Task: estimate the ML-DFT (r2SCAN) result for tetragonal K2RbLa6B3Pb15 [#139].
Answer: estimated band gap E_g 0.00 eV

Task: estimate the ML-DFT (r2SCAN) result for hexagonal Be9Cu2Ni9Ru4 [#194].
Answer: estimated band gap E_g 0.00 eV

Task: estimate the ML-DFT (r2SCAN) result for tetragonal BaAgSeF [#129].
Answer: estimated band gap E_g 1.75 eV

Q: What does ML-r²SCAN+rVV10 give for orthorhombic ordered ScSb0.5As0.25P0.25 [#20]?
A: The estimated band gap E_g is 0.00 eV.

Q: What does ML-r²SCAN+rVV10 give for monoclinic KRb2AlS3 [#12]?
A: The estimated band gap E_g is 3.34 eV.

Q: What does ML-r²SCAN+rVV10 give for MnCrTe4 [P2/m]?
A: The estimated band gap E_g is 0.00 eV.

Task: estimate the ML-DFT (r2SCAN) result for monoclinic Ru2PbS6 [#12].
Answer: estimated band gap E_g 0.00 eV

Q: What does ML-r²SCAN+rVV10 give for trigonal Mg(OH)Br [#164]?
A: The estimated band gap E_g is 4.02 eV.